Surrogate-model predictions

Cu3Au(100)/TiO2(100) (P42/mnm) interface by surrogate r2SCAN+rVV10 (remark: this method failed a lab check: work of separation) → W_sep 1.1 J m⁻²
Mg(0001)/CaHBr(001) interface by surrogate r2SCAN+rVV10 (remark: this method failed a lab check: work of separation) → W_sep 0.1 J m⁻²
NiAl(110)/Ta5N6(0001) interface by surrogate r2SCAN+rVV10 → W_sep 2.6 J m⁻²
Pm-3n Nb3Ge(100) on C2/c Ba2ZnO3(001) by surrogate r2SCAN+rVV10 (remark: this method failed a lab check: work of separation) → W_sep 1.7 J m⁻²